Surrogate-model predictions

With surrogate r2SCAN, we obtain for Nb on Ga moving with a neighbouring V_Ga, q = -3 in Ga2O3 in C2/m (β-phase) a migration barrier of 2.43 eV.
With ML-predicted r2SCAN, we obtain for In migration by the vacancy mechanism in Pt in Fm-3m (fcc, on Pt's site, paired with a vacancy of Pt) an activation energy for migration of 1.59 eV.
Calculations on interstitial I atoms, q = +1 in Si3N4 (β-phase) with ML-estimated r2SCAN yield a hopping barrier for long-range diffusion of 0.24 eV.
Calculations on the 0 state of vacancy-mediated Hf_C (V_C partner) in C in Fd-3m (diamond-cubic) with ML-r2SCAN yield a long-range migration barrier of 9.19 eV.